Estimates, from a fitted model

For each compound: ML-estimated Debye θ [kelvins]; ML-estimated formation enthalpy [eV/atom]; ML-estimated thermal conductivity [W/(m K)]; ML-estimated Young's modulus [gigapascals]; ML-estimated fusion temperature [kelvin]
Ni6Ge2.9P0.1 = 340, -0.31, 19, 141, 1300
Mo3.87Re1.13Al3 = 460, -0.28, 18, 298, 2100
TiNiP = 520, -1.07, 8, 258, 1800
Cr0.94Mn0.06 = 600, 0.06, 24, 277, 2000
LaAg2Sn = 190, -0.49, 15, 65, 1300
Cs3RuI3Br3 = 100, -1.31, 0.48, 13.4, 740
CeB2Pt2C = 350, -0.66, 15, 231, 2100
Fe0.49Ni0.51 = 430, -0.06, 150, 203, 1700
Co2.1Rh0.9W = 440, -0.12, 23, 348, 1800
EuAu2 = 160, -0.75, 24, 63, 1400
Eu3Tl2Ge2S8 = 200, -1.29, 1.0, 44.6, 1200
BaAgO2 = 290, -1.61, 2.1, 103, 1500
CuGa5 = 310, -0.07, 48, 103, 480
NaAl0.98SiGa0.02 = 380, -0.19, 4.0, 55, 1000
ScCdCu4 = 310, -0.23, 48, 136, 1200
P4/mnc Lu2Fe3C5 = 420, -0.31, 10, 232, 2000
Au2Ca3 = 180, -0.65, 29, 40.5, 1100
HgInAgSe3 = 150, -0.38, 0.52, 37.9, 1000
AlSi = 500, 0.00, 23, 117, 960
Fe1.71Rh0.29 = 400, -0.05, 42, 190, 1600
Nb4CoO8 = 490, -2.52, 2.7, 218, 1800
KBi = 130, -0.44, 4.2, 20.7, 820
YSbC = 290, -0.51, 14, 100, 1700
Ti0.9Zr0.1Pt = 260, -0.87, 10, 140, 2000